Neural-network predictions for possibly hypothetical materials (not calculations)

formula	space group	theory	IP [eV]
Cu11Fe2O14(-114) surface	P-1, No. 2	ML-DFT (r2SCAN)	5.32
sodium periodate(112) surface	I41/a, No. 88	ML-DFT (r2SCAN)	8.17
ScMnGeO5(011) surface	Pnma, No. 62	ML-DFT (r2SCAN)	6.10
ordered BeSc0.5Al2.5SiN5(101) surface	P21, No. 4	ML-DFT (r2SCAN)	5.31
RbCdGeAs2(010) surface	P-1, No. 2	ML-DFT (r2SCAN)	3.44
Na2Li2Ti3Sn3O14(10-10) surface	P63mc, No. 186	ML-DFT-PBEsol	6.17
cubic nickel(II) oxide(331) surface	-	ML-r2SCAN+rVV10	5.00
Sr4RuO6(11-20) surface	R-3c, No. 167	ML-DFT (r2SCAN)	2.12